Machine-learning estimates, not calculations

We ran ML-estimated r²SCAN+rVV10 on a rhombohedral CrCl3 (0001)/zinc-blende ZnTe (110) stack and found that its interfacial work of separation is 0.18 J/m2.